| compound | functional | remark | result |
|---|---|---|---|
| β-AlIn0.25Ga0.75O3/β-Al1.25In0.5Ga0.25O3 on β-In0.25Ga1.75O3(010) | an ML model of a dielectric-dependent hybrid with spin–orbit coupling | this method failed a lab check | barrier height for electrons going from β-AlIn₀.₂₅Ga₀.₇₅O₃ to β-Al₁.₂₅In₀.₅Ga₀.₂₅O₃ -0.16 eV |
| β-Al₁.₂₅In₀.₅Ga₀.₂₅O₃/β-Ga₁.₂₅Al₀.₇₅O₃ interface, coherently strained to (2̄01)-oriented β-Ga₂O₃ | an ML model of a dielectric-dependent hybrid with spin–orbit coupling | this method failed a lab check | barrier height for electrons going from β-Al₁.₂₅In₀.₅Ga₀.₂₅O₃ to β-Al₀.₇₅Ga₁.₂₅O₃ -0.05 eV |
| PbTi₀.₇₅Hf₀.₂₅O₃/SrSn₀.₅Hf₀.₅O₃ interface, coherently strained to (001)-oriented NdScO₃ | an ML model of a dielectric-dependent hybrid with spin–orbit coupling | this method failed a lab check | barrier height for electrons going from PbHf₀.₂₅Ti₀.₇₅O₃ to SrHf₀.₅Sn₀.₅O₃ 2.77 eV |
| AgNbO₃/PbTiO₃ interface, coherently strained to (001)-oriented NdGaO₃ | an ML model of a dielectric-dependent hybrid with spin–orbit coupling | this method failed a lab check | barrier height for electrons going from AgNbO₃ to PbTiO₃ 0.51 eV |
| LaAl0.25Sc0.75O3/PbSnO3 on La0.5Y0.5Sc0.75Lu0.25O3(001) | an ML model of a dielectric-dependent hybrid with spin–orbit coupling | this method failed a lab check | barrier height for electrons going from LaAl₀.₂₅Sc₀.₇₅O₃ to PbSnO₃ -2.65 eV |
| β-In₀.₂₅Al₀.₇₅GaO₃/β-Ga₁.₅In₀.₅O₃ interface, coherently strained to (010)-oriented β-Al₁.₅In₀.₅O₃ | an ML model of a dielectric-dependent hybrid with spin–orbit coupling | this method failed a lab check | barrier height for electrons going from β-Al₀.₇₅In₀.₂₅GaO₃ to β-In₀.₅Ga₁.₅O₃ -1.02 eV |
| SrTi₀.₇₅Sn₀.₂₅O₃/CaTi₀.₂₅Zr₀.₇₅O₃ interface, coherently strained to (001)-oriented LaScO₃ | an ML model of a dielectric-dependent hybrid with spin–orbit coupling | this method failed a lab check | barrier height for electrons going from SrSn₀.₂₅Ti₀.₇₅O₃ to CaZr₀.₇₅Ti₀.₂₅O₃ 0.81 eV |
| SrSnO₃/Pb₀.₅Ba₀.₅TiO₃ interface, coherently strained to (001)-oriented Ca₀.₅Pb₀.₅SnO₃ | an ML model of a dielectric-dependent hybrid with spin–orbit coupling | this method failed a lab check | barrier height for electrons going from SrSnO₃ to Ba₀.₅Pb₀.₅TiO₃ -0.34 eV |
| Pb₀.₅Ba₀.₅SnO₃/KSbO₃ interface, coherently strained to (001)-oriented Ba₀.₅Sr₀.₅Zr₀.₅Ti₀.₅O₃ | an ML model of a dielectric-dependent hybrid with spin–orbit coupling | this method failed a lab check | barrier height for electrons going from Ba₀.₅Pb₀.₅SnO₃ to KSbO₃ -2.00 eV |
| Ca₀.₅Pb₀.₅Zr₀.₅Sn₀.₅O₃/BaGeO₃ interface, coherently strained to (001)-oriented SrZr₀.₇₅Sn₀.₂₅O₃ | an ML model of a dielectric-dependent hybrid with spin–orbit coupling | this method failed a lab check | barrier height for electrons going from Ca₀.₅Pb₀.₅Zr₀.₅Sn₀.₅O₃ to BaGeO₃ -3.28 eV |
| PbHfO₃/LaSc₀.₅Ga₀.₅O₃ interface, coherently strained to (001)-oriented PrScO₃ | an ML model of a dielectric-dependent hybrid with spin–orbit coupling | this method failed a lab check | barrier height for electrons going from PbHfO₃ to LaGa₀.₅Sc₀.₅O₃ 2.25 eV |
| β-Ga₁.₂₅Al₀.₇₅O₃/β-Al₁.₂₅In₀.₂₅Ga₀.₅O₃ interface, coherently strained to (2̄01)-oriented β-Al₀.₂₅Ga₁.₇₅O₃ | an ML model of a dielectric-dependent hybrid with spin–orbit coupling | this method failed a lab check | barrier height for electrons going from β-Al₀.₇₅Ga₁.₂₅O₃ to β-Al₁.₂₅In₀.₂₅Ga₀.₅O₃ 0.19 eV |
| SrSn0.25Ti0.75O3/KTaO3 on SrHf0.5Ti0.5O3(001) | an ML model of a dielectric-dependent hybrid with spin–orbit coupling | this method failed a lab check | barrier height for electrons going from SrSn₀.₂₅Ti₀.₇₅O₃ to KTaO₃ -0.05 eV |
| β-Ga₁.₇₅Al₀.₂₅O₃/β-Ga₂O₃ interface, coherently strained to (010)-oriented β-Al₀.₂₅In₀.₅Ga₁.₂₅O₃ | an ML model of a dielectric-dependent hybrid with spin–orbit coupling | this method failed a lab check | barrier height for electrons going from β-Al₀.₂₅Ga₁.₇₅O₃ to β-Ga₂O₃ -0.21 eV |
| Sr0.5Pb0.5SnO3/Ba0.5Pb0.5ZrO3 on PrScO3(001) | an ML model of a dielectric-dependent hybrid with spin–orbit coupling | this method failed a lab check | barrier height for electrons going from Sr₀.₅Pb₀.₅SnO₃ to Ba₀.₅Pb₀.₅ZrO₃ 0.92 eV |
| β-Ga₁.₂₅Al₀.₇₅O₃/β-Ga₁.₇₅In₀.₂₅O₃ interface, coherently strained to (2̄01)-oriented β-Al₁.₂₅In₀.₂₅Ga₀.₅O₃ | an ML model of a dielectric-dependent hybrid with spin–orbit coupling | this method failed a lab check | barrier height for electrons going from β-Al₀.₇₅Ga₁.₂₅O₃ to β-In₀.₂₅Ga₁.₇₅O₃ -0.67 eV |